Approximate values: calculated results with some random noise added.

Note on a pair made of a substitutional Li impurity at the Ga site and a substitutional Fe impurity at the Ga site in wurtzite GaN: binding energy of the complex (neutral defects, energy cost of separating the pair) with approximate DFT-HSE06 is about 0.30 eV.
For the Fe-for-Ga or Fe-for-In substitution at the heterointerface of In$_{0.5}$Ga$_{0.5}$As on (001)-oriented InP (1.43×10¹⁴ cm⁻²), the approximate DFT-r2SCAN interfacial segregation energy relative to bulk InP is 0.02 eV.
Turning to a pair made of a substitutional Sc impurity at the Hf site and a substitutional Ca impurity at the Hf site in baddeleyite-type HfO$_{2}$ (remark: the host may rearrange around Ca_Hf–Sc_Hf(0); the host may rearrange around Ca_Hf(0)), the approximate DFT-HSE06 binding energy of the complex (neutral defects, energy cost of separating the pair) amounts to 0.6 eV.
Q: What is the approximate DFT-HSE06 binding energy of the complex (neutral defects, energy cost of separating the pair) for a pair made of an interstitial Mn atom and B on a lattice site in diamond cubic Si (#227)? A: about 1.15 eV.
Method: approximate r²SCAN+rVV10 with HSE06 band edges; property: conduction band offset (SrBi$_{2}$Ta$_{2}$O$_{9}$ relative to Ca$_{3}$Ti$_{2}$O$_{7}$); structure: Ca$_{3}$Ti$_{2}$O$_{7}$ (100) [Cmc2$_{1}$] covered by SrBi$_{2}$Ta$_{2}$O$_{9}$ (100) [Cmc2$_{1}$]; value: -0.8 eV.
Estimated highest saddle-point energy for solute jumps for C migration by the vacancy mechanism in GeO2 (P42/mnm, rutile, on O's site, paired with a vacancy of O, charge 0, unpaired electrons: 2) (remark: In HSE06 the form with 0 unpaired electrons is 0.08 eV lower, and its own barrier is 2.84 eV) (approximate DFT-r2SCAN): about 2.77 eV.
